Estimates for ideal, clean interfaces

With estimated r2SCAN+rVV10, we obtain for Rb2CaH4(001) [I4/mmm] on top of Na3As(0001) [P63/mmc] an ideal work of separation (W_sep) of 0.37 J/m². With estimated r2SCAN+rVV10, we obtain for WSi2(001) [I4/mmm] on top of Nb2Se(001) [C2/m] an ideal work of separation (W_sep) of 1.87 J/m². With estimated r2SCAN+rVV10, we obtain for Bi(0001) [R-3m] on top of Fe4N(100) [Pm-3m] an ideal work of separation (W_sep) of 1.81 J/m². With estimated r2SCAN+rVV10, we obtain for IrGe4(10-10) [P3121] on top of PbTiO3(100) [P4mm] (remark: this method failed a lab check: work of separation) an ideal work of separation (W_sep) of 0.91 J/m². Calculations on FeNi3(110) [Pm-3m] on top of Co2Si(100) [Pnma] with estimated r2SCAN+rVV10 yield an ideal work of separation (W_sep) of 5.29 J/m². With estimated r2SCAN+rVV10, we obtain for P63/mmc AuSn(10-11) on I4/m Ti4O5(001) an ideal work of separation (W_sep) of 1.43 J/m². Calculations on K2PtS2(011) [Immm] on top of CaGeN2(110) [I-42d] with estimated r2SCAN+rVV10 yield an ideal work of separation (W_sep) of 0.45 J/m². With estimated r2SCAN+rVV10, we obtain for RuB2(110) [Pmmn] on top of MoC(11-20) [P-6m2] an ideal work of separation (W_sep) of 4.33 J/m². With estimated r2SCAN+rVV10, we obtain for NbGa3(101) [I4/mmm] on top of TaTe2(20-1) [C2/m] an ideal work of separation (W_sep) of 1.06 J/m². Calculations on Pm-3m NbRh3(100) on Fm-3m LuS(100) with estimated r2SCAN+rVV10 yield an ideal work of separation (W_sep) of 3.27 J/m². With estimated r2SCAN+rVV10, we obtain for LaB6(111) [Pm-3m] on top of Be(0001) [P63/mmc] an ideal work of separation (W_sep) of 2.25 J/m². With estimated r2SCAN+rVV10, we obtain for ZrTe(10-10) [P-6m2] on top of Sr2Sn(001) [Pnma] (remark: this method failed a lab check: work of separation) an ideal work of separation (W_sep) of 0.84 J/m².